## In₀.₆₂₅Al₀.₁₈₇₅Ga₀.₁₈₇₅As/AlSb heterojunction, strained to InP (110)
ML-HSE06+SOC results
remark: this method failed a lab check
conduction-band offset (AlSb minus In₀.₆₂₅Al₀.₁₈₇₅Ga₀.₁₈₇₅As): 0.59 eV

## monoclinic LaTi₃O₆ (lanthanum titanium oxide) (#15)
ML-r2SCAN results
G-modulus: 59 GPa

## amorphous SnGeTiOx (Sn:Ge:Ti = 45:38:17)
ML-r2SCAN results
remark: a learned potential made the glass
static dielectric constant: 12.6

## Li2Co4Re3TcF30 (Pmm2)
ML-r2SCAN+U results
G-modulus: 20.5 GPa

## amorphous silicon scandium oxynitride (Si₀.₉₈Sc₀.₀₂O₁.₂₈N₀.₄₇₃)
an ML model of a learned potential results
density: 2.52 g/cm³

## triclinic La₇YBi₇IO₃₂ (#1)
ML-r2SCAN results
predicted energy band gap: 0.75 eV

## hexagonal Zn-Co-Cu-Au compound Zn₉Co₂Cu₁₉Au₁₀ (#189)
ML-r2SCAN results
formation enthalpy: -0.06 eV/atom

## cubic Hf₃FeB (hafnium iron boride) (#221)
ML-r2SCAN results
bulk modulus K: 136 GPa

## BaSnO₃/SrHfO₃ heterojunction, strained to PbHf₀.₂₅Ti₀.₇₅O₃ (001)
an ML model of a dielectric-dependent hybrid+SOC results
remark: this method failed a lab check
valence-band offset (BaSnO₃ minus SrHfO₃): -0.26 eV

## tetragonal V₇In₂Ni₄S₁₀ (vanadium indium nickel sulfide) (#107)
ML-r2SCAN results
G-modulus: 47.8 GPa

## Cd0.8125Mg0.1875Se/In0.5625Al0.4375As0.5625Sb0.4375 on GaSb(001)
ML-HSE06+SOC results
remark: this method failed a lab check
valence-band offset (Cd₀.₈₁₂₅Mg₀.₁₈₇₅Se minus In₀.₅₆₂₅Al₀.₄₃₇₅As₀.₅₆₂₅Sb₀.₄₃₇₅): -1.15 eV

## monoclinic Co₂FeTaO₆ (cobalt iron tantalum oxide) (#14), vacancy-mediated oxygen self-diffusion, ion charge: -2, path: the easiest
ML-HSE06 on a learned potential's paths results
migration energy ΔE_m: 0.78 eV

## cubic TiRhSb (titanium rhodium antimonide) (#216)
ML-r2SCAN results
hole eff. mass: 0.90 m_0

## PTeS3 (P21/m), (201) surface
ML-r2SCAN+rVV10 results
workfunction: 5.17 eV

## orthorhombic Zn-Cr-Fe compound ZnCrFe₃ (#55), Fe and Cr on each other's sites, charge: 0
ML-r2SCAN results
formation energy of a close antisite pair: -0.20 eV

## Hf₂Te(001) on a Ga₇Te₁₀(01-12) substrate
ML-r2SCAN+rVV10 results
remark: this method failed a lab check
interfacial work of separation: 0.95 J m-2